Surrogate-model predictions:

Within ML-HSE, monoclinic Mg3 O12 S2 Zn3 (C2/c) is found to have an estimated band gap of 5.30 eV.

Within ML-HSE, cubic In2 Rh3 Sc2 Sn1 Y1 (F-43m) is found to have an estimated band gap of 0.00 eV.

Within ML-HSE06+D3, CsAgS (Pnma) is found to have an estimated band gap of 3.21 eV.

Within ML-HSE, monoclinic Cl4 O2 Tl2 U1 (C2/m) is found to have an estimated band gap of 3.44 eV.

rhombohedral Ba6 F27 Mo2 O4 Tl5 (R32) was studied in ML-HSE, where its estimated band gap equals 1.89 eV.

Within ML-HSE, orthorhombic Cs<sub>2</sub>Ti<sub>3</sub>O<sub>7</sub> (cesium titanium oxide) (Cmce) is found to have an estimated band gap of 4.88 eV.

Within ML-HSE, CsPrMgTe3 (Cmcm) (remark: 4f levels left out) is found to have an estimated band gap of 2.28 eV.

Within ML-HSE, tetragonal As10 Ca1 Cd1 Ge2 Te9 (I-4) is found to have an estimated band gap of 1.20 eV.

rhombohedral Ge3 Hf2 O12 Ti1 (R3) was studied in ML-HSE, where its estimated band gap equals 5.02 eV.

Within ML-HSE, orthorhombic RbKCoS<sub>2</sub> (rubidium potassium cobalt sulfide) (Imm2) is found to have an estimated band gap of 3.03 eV.

tetragonal Pd1 Rb2 S12 Si5 (P4/n) was studied in ML-evGW0, where its estimated band gap equals 3.54 eV.

Within ML-HSE, triclinic LiHf<sub>3</sub>Ta<sub>7</sub>O<sub>24</sub> (lithium hafnium tantalum oxide) (P-1) is found to have an estimated band gap of 4.84 eV.

Within ML-HSE, cubic N1 Nb3 O6 (Pa-3) is found to have an estimated band gap of 2.92 eV.

Within ML-DD-RSH-CAM with spin-orbit coupling, hexagonal InGaTe<sub>3</sub> (indium gallium telluride) (P6<sub>1</sub>) is found to have an estimated band gap of 1.60 eV.

orthorhombic Br2 Cl14 Na2 Pb8 S1 (Cmcm) was studied in ML-HSE, where its estimated band gap equals 3.38 eV.

Within ML-HSE, monoclinic C2 K1 O6 Sn1 (C2/c) is found to have an estimated band gap of 0.17 eV.

Within ML-HSE, monoclinic Ba1 O20 Sb4 Si4 Tl2 (C2/m) is found to have an estimated band gap of 4.21 eV.

Within ML-HSE, KClO3 (R3m) is found to have an estimated band gap of 6.75 eV.

orthorhombic LiZnAsO<sub>4</sub>·H<sub>2</sub>O (Pna2<sub>1</sub>) was studied in ML-HSE, where its estimated band gap equals 5.37 eV.

orthorhombic Tm<sub>2</sub>MnO<sub>5</sub> (thulium manganese oxide) (Cmc2<sub>1</sub>) was studied in ML-GW (G0W0 from r2SCAN) (remark: 4f levels left out), where its estimated band gap equals 3.28 eV.

Within ML-HSE, rhombohedral Ag3 As2 Ba1 Sb1 Sr2 (R3) is found to have an estimated band gap of 0.65 eV.

Pd2HfO6 (P-31m) was studied in ML-HSE, where its estimated band gap equals 2.70 eV.

Within ML-HSE, monoclinic Ca1 Cu1 Na4 Sb3 Tl2 (P2<sub>1</sub>) is found to have an estimated band gap of 0.54 eV.

MnC6H2O4N2·2H2O (P-1) was studied in ML-HSE, where its estimated band gap equals 2.59 eV.

Within ML-HSE, Pb4(NbO3)I6·H2O (P21/m) is found to have an estimated band gap of 2.09 eV.

orthorhombic Hg3 S2 Se1 (Cmc2<sub>1</sub>) was studied in ML-HSE06+D3, where its estimated band gap equals 0.23 eV.

trigonal Bi<sub>2</sub>ZnTe<sub>6</sub> (bismuth zinc telluride) (P321) was studied in ML-HSE, where its estimated band gap equals 0.84 eV.

tetragonal ordered Cd<sub>0.8</sub>Mg<sub>0.2</sub>Se (I-4) was studied in ML-G0W0 with spin-orbit coupling, where its estimated band gap equals 2.17 eV.

Within ML-HSE, rhombohedral Ag4 Cs1 F14 Ga1 K4 (R-3) is found to have an estimated band gap of 0.00 eV.

Within ML-HSE, orthorhombic Nd<sub>2</sub>Be<sub>3</sub>Zn<sub>3</sub>Sb<sub>6</sub> (neodymium beryllium zinc antimonide) (Amm2) (remark: 4f levels left out) is found to have an estimated band gap of 0.00 eV.

Within ML-QSGW, trigonal Tl<sub>2</sub>Rh<sub>2</sub>SnS<sub>6</sub> (thallium rhodium tin sulfide) (P-31m) is found to have an estimated band gap of 1.65 eV.

K4BaI6 (R-3c) was studied in ML-HSE, where its estimated band gap equals 4.84 eV.